Cmcm TiSi2(010) on P21/m HfS3(001) by ML-r2SCAN+rVV10 with HSE06 band edges (remark: this method failed a lab check) => Schottky barrier Φ_n 0.2 eV
Pm-3m HfIr3(111) on Fm-3m Cs2PbCl6(111) by ML-r2SCAN+rVV10 with HSE06 band edges (remark: this method failed a lab check) => Schottky barrier Φ_n -0.3 eV
Pm-3m HfIr3(111) on P63/mmc CuAlO2(10-10) by ML-r2SCAN+rVV10 with HSE06 band edges (remark: this method failed a lab check) => Schottky barrier Φ_n 1.6 eV
cubic AuZn(110)/tetragonal Pb2ZrTiO6(110) [perovskite (100)] by ML-r2SCAN+rVV10 with HSE06 band edges (remark: this method failed a lab check) => Schottky barrier Φ_n 1.0 eV
monoclinic Nb2Se(001)/tetragonal Ba2ZnN2(110), fit 2 by ML-r2SCAN+rVV10 with HSE06 band edges (remark: this method failed a lab check) => Schottky barrier Φ_n 0.1 eV
tetragonal CuAl2(101)/SiO2(001) [P41212] by ML-r2SCAN+rVV10 with HSE06 band edges (remark: this method failed a lab check) => Schottky barrier Φ_n 3.0 eV
cubic LuPd(100)/tetragonal BaS3(001) by ML-r2SCAN+rVV10 with HSE06 band edges (remark: this method failed a lab check) => Schottky barrier Φ_n 0.5 eV
Fm-3m NbC(100) on P63mc BeO(10-10) by ML-r2SCAN+rVV10 with HSE06 band edges (remark: this method failed a lab check) => Schottky barrier Φ_n 4.8 eV